ML-r²SCAN gives RuFe2Ge3(0 4 1) (Cmmm) an electron work function of 4.58 eV. ML-HSE predicts that K4Al2O3(O2)2 (P-1) has an estimated Eg of 5.00 eV. ML-r²SCAN predicts that La2CuO4 (C2/m) has a r2SCAN-calculated ε_inf of 5.11. ML-HSE gives amorphous Mg54Si39Ti7 oxide (remark: a learned potential made the glass) an estimated gap with tail states of 4.73 eV. ML-r²SCAN, from the Fermi surface predicts that AuThP2 (I4/mmm) has a mean free-carrier plasma frequency ωpl of 4.51 eV. ML-r²SCAN gives RbInSe2 (I4/mcm) a high-frequency dielectric constant ε∞ of 5.04. ML-HSE gives Ba3Al4Ga2Ge3Te15 (Ccc2) a high-frequency dielectric constant ε∞ of 8.5. ML-r²SCAN+rVV10 with HSE06 band edges gives a film of Ni(100) on ScAl3N4(010) [wurtzite (11-20)] (remark: this method failed a lab check) a Schottky barrier to the conduction band of 2.51 eV. ML-r²SCAN+D4 gives the (001) surface of GeSiSe4 (P21) an ionization potential (IP) of 6.09 eV. an ML model of a dielectric-dependent hybrid+SOC predicts that the β-Al0.75In0.5Ga0.75O3/β-Al0.25In0.25Ga1.5O3 interface on β-AlGaO3(010) (remark: this method failed a lab check) has a valence band offset ΔEv (positive if lower in β-Al0.25In0.25Ga1.5O3) of 0.06 eV. ML-HSE predicts that NaHF2 (R-3m) has an estimated Eg of 9.52 eV. ML-r²SCAN predicts that CsNa2(1 1 0) (Pm-3m) has a surface energy per unit area of 0.13 J/m^2. ML-r²SCAN+U predicts that a neutral vacancy on the nickel sublattice in Sr9Fe4NiRu2O25 (P21/m) (Ni-rich regime) has a ΔEf of 3.87 eV. ML-r²SCAN predicts that Ga2SiTe5 (Pnnm) has a formation energy from the elements of -0.24 eV per atom. ML-r²SCAN gives YMoN3 (P21/m) a low-frequency dielectric constant of 19.6. ML-r²SCAN+rVV10 gives trigonal GeO2(01-11)/hexagonal MoS2(0001) (remark: this method failed a lab check) a work of separation per unit area of 0.30 J/m^2. ML-HSE06+SOC predicts that the InGaAs (In fraction 0.5625)/InPSb (Sb fraction 0.3125) interface on InAs(001) (remark: this method failed a lab check) has a conduction band offset ΔEc (positive if lower in In0.5625Ga0.4375As) of 0.33 eV. ML-r²SCAN+rVV10 with HSE06 band edges gives monolayer PtS2 on Sn(101) (remark: this method failed a lab check) a Schottky barrier to the conduction band of 0.78 eV. ML-r²SCAN gives Nd2O3 (P4/mmm) an average linear thermal expansion coefficient at 300 K of 8.7 10⁻⁶/K. ML-r²SCAN gives Li2PtTe(1 0 0) (F-43m) an electron work function of 3.45 eV. ML-r²SCAN gives ScHfZr4Ge4 (P4/m) a bulk elastic modulus of 127 GPa. ML-r²SCAN+rVV10 predicts that the (110) surface of YOs2TaC (Cmcm) has a surface energy per unit area of 2.61 J/m^2. ML-r²SCAN with HSE06 band edges gives N on S's site in Y2ZnS4 (Pnma) (in the growth that favours it most) (remark: further charges may be stable) a defect formation enthalpy with the Fermi energy at midgap of 1.46 eV. ML-r²SCAN+D3 gives a-Ga0.14Ge0.3Se0.56 (remark: a learned potential made the glass) a formation energy of -0.30 eV per atom. ML-r²SCAN+rVV10 predicts that W as a dilute alloying solute in C (R-3m) has a solution energy referenced to the solute's elemental chemical potential of 4.71 eV. ML-r²SCAN gives K4Na2Si6O15 (C2/c) an electron effective mass of 0.50 m₀. ML-r²SCAN+rVV10 predicts that Sc4Bi8Pt9S6(0001) (P3m1) has an electron work function of 4.94 eV. ML-r²SCAN+rVV10 gives Cu(100)/Li(100) (remark: this method failed a lab check) a work of separation per unit area of 2.00 J/m^2. ML-r²SCAN gives amorphous Si54Al35Sr11 oxynitride with 30% N (remark: a learned potential made the glass) a formation energy of -2.42 eV per atom. ML-r²SCAN predicts that HgPdRhS4 (P-1) has an estimated Eg of 0.00 eV. ML-r²SCAN gives a VB contact on c-BN(110) an energy per unit interface area of 4.60 J/m^2. ML-r²SCAN gives Ba4Al6WO16 (I-4m2) an electron effective mass of 0.83 m₀.